crystal	symmetry	system	method	remark	result
Cr3Bi2O12	P2_1/c	point defect Na_i	an ML model of the study of a defect (r²SCAN, against HSE06's band edges, with one trapped carrier's self-interaction removed)	further charges may be stable	defect formation energy at mid-gap under the most favorable growth conditions -0.16 eV
HgCsPSe4	Pm	point defect Hg_Cs, growth conditions most conducive to defect formation	ML-r²SCAN with HSE06 band edges	further charges may be stable	defect formation energy at mid-gap 1.14 eV